formula  symmetry  case  functional  remark  result
melt-quenched amorphous Al$_{0.56}$La$_{0.28}$Ta$_{0.16}$O$_{1.66}$  -  -  ML-r2SCAN with HSE06's shift  a learned potential made the glass; this method failed a lab check  estimated Tauc bandgap E$_{g}$ 5.41 eV
HfO(CO$_{3}$)  Pbca, No. 61  -  ML-r²SCAN  -  static ε$_{r}$ 11.5
cadmium beryllium oxide CdBeO$_{2}$  I$\bar{4}$2d, No. 122  -  ML-r²SCAN  -  electronic contribution to the dielectric constant 4.23
Ca2Cu5Al5  Pmmm  -  ML-r²SCAN  -  intraband plasma frequency 5.18 eV
Dy3ScS6  Ia-3  -  ML-PBEsol  -  bulk modulus K 72 GPa
MnGeWO$_{6}$  P$\bar{3}$1c, No. 163  -  ML-r2SCAN+U  without LO-TO splitting  ω$_{max}$(Γ) 800 cm⁻¹
tetragonal Ba$_{2}$Nb$_{5}$O$_{9}$(001) on cubic Ge(100)  -  -  ML-r2SCAN+rVV10 with HSE06 band edges  this method failed a lab check  electron barrier height 0.82 eV
Ta4WCN4  P3m1  (01-12) surface  ML-r²SCAN  -  workfunction 4.37 eV
cesium rubidium gold hydride CsRbAuH$_{3}$  P1, No. 1  -  ML-r²SCAN  -  ion-clamped dielectric constant (r²SCAN) 3.26
NaCu$_{2}$ScB$_{2}$Po$_{6}$  P$\bar{3}$, No. 147  -  ML-HSEsol  -  estimated energy gap 0.89 eV
amorphous SiO$_{2}$/HfO$_{2}$ gate stack with 75% Bi–25% Be oxide dipole layer  -  -  ML-r²SCAN  a learned potential made the glass; this method failed a lab check; the HfO2 is largely crystalline  Vth change -0.615 V
lanthanum copper chromium oxide La$_{8}$Cu$_{7}$CrO$_{24}$  P4mm, No. 99  -  ML-r2SCAN+U  without LO-TO splitting  ω$_{max}$(Γ) 682 cm⁻¹
ZrTa(AsO$_{4}$)$_{3}$  R3c, No. 161  -  ML-r²SCAN  -  static ε$_{r}$ 10.7
1L-SnS/Sb(0001) interface  -  -  ML-r2SCAN+rVV10 with HSE06 band edges  this method failed a lab check  electron barrier height 1.09 eV
Sc2Nb7Co12Ge13  C2/c  (010) surface  ML-RPBE  -  RPBE ΔE$_{ads}$(*H) -0.61 eV
mercury manganese oxide HgMn$_{3}$O$_{7}$  R$\bar{3}$, No. 148  -  ML-r2SCAN+U and HSE06  -  electronic contribution to the dielectric constant 6.04
VB$_{2}$ on top of Ge(100)  -  -  ML-r2SCAN with HSE06 band edges  this method failed a lab check  electron barrier height 0.60 eV
monolayer HfS2 on Sn(101)  -  -  ML-r2SCAN+rVV10 with HSE06 band edges  this method failed a lab check  electron barrier height 0.28 eV
lutetium scandium aluminum oxide Lu$_{2}$ScAlO$_{6}$  P2$_{1}$/c, No. 14  (11$\bar{2}$) surface plane  ML-r2SCAN+rVV10  -  ionisation energy 6.43 eV
SiO$_{2}$/HfO$_{2}$ (amorphous, oxide dipole layer with Ba/Zr = 50/50, Ba + Zr dose: 10.9×10¹⁴ atoms/cm²)  -  -  ML-r²SCAN  a learned potential made the glass; this method failed a lab check; the HfO2 is largely crystalline  Vth change -0.860 V
RbKPdTeO$_{5}$  Pmmn, No. 59  -  ML-r²SCAN  -  CBM effective mass 1.70 m0
Rh$_{2}$P on top of Ge(110)  -  -  ML-r2SCAN with HSE06 band edges  this method failed a lab check  electron barrier height 0.51 eV
amorphous Y48Si45Al7 oxynitride with 27% N  -  -  ML-HSE06  a learned potential made the glass  estimated band gap including tail states 4.41 eV
Sr7Mg6Si8P4O39  P63mc  -  ML-r²SCAN  without LO-TO splitting  ω$_{max}$(Γ) 1196 cm⁻¹
F-43m GaAs(110) on Pnma GeSe(001)  -  -  ML-r2SCAN+rVV10 with HSE06 band edges  -  valence band step from GeSe to GaAs 0.06 eV
YGe on top of ZnO(0001)  -  -  ML-r²SCAN  -  interface energy per unit area -4.93 J m⁻²
EuAuCu intermetallic  Pnma, No. 62  -  ML-r²SCAN  -  G 23.5 GPa
lutetium tin carbide Lu$_{3}$SnC  Pm$\bar{3}$m, No. 221  (110) surface plane  ML-r2SCAN+rVV10  -  workfunction 2.95 eV
Tb on c-BN(110)  -  -  ML-r2SCAN with HSE06 band edges  this method failed a lab check; 4f levels left out  electron barrier height 2.93 eV
sodium rhodium vanadium sulfide Na$_{4}$Rh$_{3}$VS$_{8}$  R$\bar{3}$m, No. 166  vanadium antisite on the Na site  ML-HSE06  further charges may be stable  charge-state transition level (+/0) referenced to the VBM 1.33 eV
Ti(0001) on N-ended Ta2N(11−21) (ε-Fe2N structure)  -  -  ML-r2SCAN+rVV10  this method failed a lab check  ideal work of separation (W$_{sep}$) 4.81 J m⁻²
melt-quenched amorphous magnesium tantalum oxynitride (Ta/(Mg+Ta) = 0.3, N/(N+O) = 0.18)  -  -  ML-r2SCAN with HSE06's shift  a learned potential made the glass; this method failed a lab check  estimated Tauc bandgap E$_{g}$ 4.18 eV